Compound  Method  Remark  Estimated optical band gap E$_g$ from the Tauc plot [eV]
Si-Zr-W-O glass (cation ratio Si:Zr:W = 45:38:17)  ML-r2SCAN with HSE06's shift  a learned potential made the glass; this method failed a lab check  4.56
amorphous As31Te62Ga7  ML-r2SCAN with HSE06's shift  a learned potential made the glass; this method failed a lab check  0.68
Hf-Ta-Al-O glass (cation ratio Hf:Ta:Al = 54:34:12)  ML-r2SCAN with HSE06's shift  a learned potential made the glass; this method failed a lab check  4.93
amorphous Ti61Zr39 oxide  ML-r2SCAN with HSE06's shift  a learned potential made the glass; this method failed a lab check  4.15